Estimates, from a fitted model

# ML-estimated bulk modulus [GPa]; ML-estimated shear modulus [GPa]
FeSeO<sub>4</sub>F 54 36.6
MgP<sub>2</sub>C<sub>4</sub>N<sub>4</sub> 41 20.2
H0.04F0.96 5.2 3.52
NaZnCl3 18 8.2
BaCe0.25Y0.75O2.925 (Pnma) 100 54
Sm<sub>3</sub>P<sub>2</sub>Ru<sub>2</sub> 110 45.1
BaP 37 19.9
CuSb<sub>3</sub>N<sub>3</sub>O<sub>4</sub> 32 17.2
TiNbAlN 190 119
AgGe<sub>2</sub>Sb<sub>3</sub> 56 21.2
Sn0.06Co0.94S1.33 (Fd-3m) 100 50
Sr3As2 39 20.4
CrTbSb<sub>3</sub> 80 32.8
Ti<sub>3</sub>Fe<sub>3</sub>H<sub>18</sub>WS<sub>20</sub> 26 14.3
MoNbAlC 190 118
Zr5TiGa3 110 56
HYbO2 110 55
PdPb<sub>4</sub>Sb<sub>12</sub> 50 22.3
Ba<sub>0.9</sub>Eu<sub>0.1</sub>MoO<sub>3</sub> 170 81
GaTa<sub>3</sub> 210 69
Cd<sub>0.96</sub>Cu<sub>0.03</sub>Co<sub>0.0095</sub>Ni<sub>0.0005</sub>CO<sub>3</sub> 100 34.7
Au<sub>2</sub>Sn<sub>4</sub>Nd 77 27.5
Zn<sub>0.95</sub>Be<sub>0.05</sub>Te 52 24.4
Eu<sub>0.94</sub>K<sub>0.06</sub>Mn<sub>2</sub>As<sub>2</sub> 47 32.9